Surrogate-model predictions for real and hypothetical materials:

compound; space group; system; method; result
CrPt8 intermetallic; No. 139; -; ML-DFT-r2SCAN; colour CIELAB (L*) 87.1
AlZn2InGa2Pt2; No. 139; -; ML-DFT-r2SCAN; lowest plasmon 14.5 eV
thallium bismuth telluride; No. 166; -; ML-r2SCAN+rVV10 and r2SCAN; strongest infrared line 51.4 cm-1
Ba3Co4Al2 intermetallic; No. 12; -; ML-DFT-r2SCAN; cohesive energy 3.60 eV/atom
C32H32N2; No. 2; -; ML-r2SCAN+rVV10; distance to the next valence band 0.298 eV
Ca3Cu3Mg; P63mc; -; ML-DFT-r2SCAN; mean interband ε2 from 800 to 2500 nm 43.7
Zn3Ga2Te6 (zinc gallium telluride); No. 146; -; ML-r2SCAN+rVV10 and r2SCAN; largest clamped film e31f 0.077 C/m²
Cs4In3RuClO12; No. 37; -; ML-r2SCAN shifted to the HSE06 gap; birefringence at long wavelengths 0.101
CrPd12Mn3 intermetallic; No. 123; -; ML-DFT-r2SCAN; largest spin moment within a sphere 4.17 μB
YRh3Pd2 intermetallic; No. 191; neutral yttrium vacancy defect (Vac_Y); ML-DFT-r2SCAN; change of the net moment by a vacancy 0.022 μB
Rb3Lu3PbO8 (rubidium lutetium lead oxide); No. 166; -; ML-DFT-r2SCAN; formation energy with spin-orbit coupling -2.59 eV/atom
Ba6La3Mg4Zr2Al18Sb36; Fd-3m; -; ML-DFT-r2SCAN; vibrational free energy (298 K) -40 meV/atom
Sr3ZrVAsO10; No. 14; -; ML-DFT-r2SCAN; volume 12.7 Å³ per atom
In2Ta3S6 (indium tantalum sulfide); No. 187; -; ML-r2SCAN+rVV10; absorption of a small sphere in water (700 to 1350 nm) 6.72 μm²/μm³
BaMgSiS4; P-1; -; ML-r2SCAN+rVV10 shifted to the HSE06 gap; onset of direct absorption at 10 per μm 4.99 eV
Y8Fe3 intermetallic; No. 166; -; ML-r2SCAN+D4; states at Fermi level 0.76 per eV per atom
Ca3Te2O; No. 2; -; ML-r2SCAN+rVV10; volume 27.0 Å³ per atom
BBeO2F; No. 99; calculated at 300 K; ML-r2SCAN+rVV10; median speed (heat carriers) 5.66 km/s
SiOSe; No. 14; -; ML-DFT-r2SCAN; minimum lattice thermal conductivity 0.517 W/(m K)
Sc6Zn10Ge5Ru9; No. 6; -; ML-DFT-r2SCAN; mean field temperature 100 K
Ho7Cr2PdPt9; Pnma; -; ML-DFT-r2SCAN; elastic constant (C66) 55.1 GPa
Na4Li8Al2BrClO8; No. 2; -; ML-DFT-r2SCAN; highest longitudinal phonon frequency at gamma 829 cm-1
SiAs4Se8; P-1; -; ML-r2SCAN+rVV10; predicted least direct gap 1.37 eV
CuSr2AsO6; No. 225; -; ML-DFT-r2SCAN; refractive index 3.11
PtP2O6; No. 5; -; ML-r2SCAN+rVV10; mean phonon frequency 530 cm-1
KBa7TmCd7S16; No. 146; -; ML-DFT-r2SCAN; largest shear d 9.8 pC/N
CaSn3S4 (calcium tin sulfide); No. 65; -; ML-r2SCAN+rVV10; hole density of states mass 0.200 m_e
BAl7Sb8; No. 216; -; ML-r2SCAN+rVV10; vibrational free energy (200 K) 17.8 meV/atom
barium monogermanide; No. 63; -; ML-DFT-r2SCAN; vibrational free energy (600 K) -234 meV/atom
SrZrZn5Ni2 intermetallic; No. 140; -; ML-DFT-r2SCAN; resistivity times mean free path along best axis 15.5 ×10⁻¹⁶ Ω m²
Nb3Co4Mo intermetallic; No. 123; -; ML-DFT-r2SCAN; cohesive energy with spin-orbit coupling 5.52 eV/atom
Ca3Pd3Cu2 intermetallic; No. 63; neutral palladium vacancy defect (Vac_Pd); ML-DFT-r2SCAN; change of the net moment by a vacancy 0.002 μB